Machine-learning estimates for possibly hypothetical materials (not first-principles results):

ML-r2SCAN+rVV10 run on amorphous Al61Si32La7 oxide (remark: a learned potential made the glass) finished: ΔE_f = -3.17 eV/atom
ML-r2SCAN+rVV10 run on non-crystalline Si0.82Zn0.18O0.375N0.964 (remark: a learned potential made the glass) finished: ΔE_f = -1.43 eV/atom